At the ML-r2SCAN+rVV10 level, CsLiI2 (C2/c) shows an average electron effective mass of 0.35 mₑ.
At the ML-r2SCAN+rVV10 level, the (110) face of tetragonal hafnium indium lead chloride HfIn₁₀PbCl₂₄ (P4₁22) shows an E_surf of 0.19 J/m2.
At the ML-r2SCAN with HSE06 band edges level, a vanadium vacancy in triclinic aluminum vanadium oxide Al₄V₂O₁₁ (P-1) (remark: further charges may be stable) shows a transition level ε(−1/0) measured from the VBM of 2.30 eV.
At the ML-DFT-HSE06 level, an O vacancy in cubic K₃OCl (Pm-3m) (remark: further charges may be stable) shows a transition level ε(0/+1) measured from the VBM of 2.18 eV.
According to ML-r2SCAN+rVV10 with HSE06 band edges, Pt (111) deposited on TlF (100) (remark: this method failed a lab check) has an n-type Schottky barrier of 1.53 eV.
According to ML-r2SCAN+rVV10, NaHF₂ (11-20) on CaGeN₂ (110) (remark: this method failed a lab check) has an ideal work of separation (W_sep) of 0.92 J/m2.
According to an ML model of a dielectric-dependent hybrid + spin-orbit coupling, the NaSbO₃/CaHfO₃ interface on SrTiO₃(001) (remark: this method failed a lab check) has a conduction band offset E_c(second layer) − E_c(first layer) of 3.86 eV.
According to ML-DFT-r2SCAN, cubic Y₂CTe (Fd-3m) has a plasma energy of 0.92 eV.
According to ML-evGW0, rhombohedral gallium vanadium molybdenum sulfide GaVMo₃S₈ (R3m) has a predicted bandgap of 0.95 eV.
At the ML-r2SCAN+rVV10 with HSE06 band edges level, single-layer GaTe supported on NiSi₂ (111) (remark: this method failed a lab check) shows an n-type Schottky barrier of 0.91 eV.
At the ML-DFT-r2SCAN level, orthorhombic strontium nickel oxide SrNi₄O₅ (Cmcm) (at 300 K) shows a κ_L (isotopically pure) of 7.5 W m⁻¹ K⁻¹.
According to ML-r2SCAN+rVV10, a-Bi₃₆Si₉As₁₅Te₄₀ (remark: a learned potential made the glass) has a modulus of elasticity in tension of 23.5 GPa.
According to ML-r2SCAN+rVV10, orthorhombic yttrium aluminum arsenide Y₂AlAs (Cmcm) has a predicted bandgap of 0.00 eV.
At the ML-r2SCAN+rVV10 level, hexagonal In₃Sb₂AsAu₃ (P6₃mc) shows a plasma energy of 4.09 eV.
At the ML-rev-vdW-DF2 level, GeO (Pnma) shows a formation energy per atom of -1.18 eV/atom.
According to ML-r2SCAN on a learned potential's paths, N migration by the vacancy mechanism in Hf7VN8 (Fm-3m) (path: the easiest) has a migration barrier E_m of 3.35 eV.